Approximate values: calculated results with some random noise added.

What does approximate PBE0 give for the transition level above valence band (0/-1) of the C–S complex (C_N–S_N) in 2H-aluminum nitride (remark: at or just beyond a band edge in HSE06)? 6.4 eV.
For the transition level above valence band (-3/-4) for C on Al's site next to Cl on O's site in alpha-Al2O3 (R-3c) (remark: C_Al–Cl_O(-3) has rearranged away from the named sites; C_Al–Cl_O(-4) can rearrange into a lower defect; C_Al–Cl_O(-4) has rearranged away from the named sites; C_Al–Cl_O(-4) may not be converged; C_Al–Cl_O can rearrange into a lower defect), the approximate r2SCAN value is about 5.7 eV.
For an O dopant on a F site (O_F) in calcium fluoride (CaF2) (Fm-3m) (remark: the host may rearrange around O_F(+1)), approximate r2SCAN gives the transition level above valence band (+1/0) as 1.4 eV.
Question: For the Mo–O complex (Mo_In–O_i) in cubic indium oxide, what is the transition level above valence band (+3/+1) in approximate r2SCAN? Answer: 0.09 eV.
Modelling the C–Ga complex (C_O–Ga_Zr) in m-zirconia (remark: the host may rearrange around C_O–Ga_Zr(+5); C_O–Ga_Zr(+5) may not be converged) with approximate r2SCAN, one finds that the transition level above valence band (+5/+3) is about 1.47 eV.
As for B on Si's site next to Mg on Si's site in beta-Si3N4 (P63/m), the transition level above valence band (-2/-3) with approximate PBE0 comes out at about 2.92 eV.
If approximate r2SCAN is used for the Fe–Li complex (Fe_Ga–Li_i) in beta-gallium oxide (C2/m), the resulting transition level above valence band (+1/0) is about 2.47 eV.
As for the Mg–vacancy complex (Mg_Si–V_O) in alpha-quartz silica (P3221) (remark: the host may rearrange around Mg_Si–v_O(+2); a lower state of Mg_Si–v_O(+2) may be missing; Mg_Si–v_O(+2) may not be converged), the transition level above valence band (+2/+1) with approximate HSE06 comes out at about 0.75 eV.
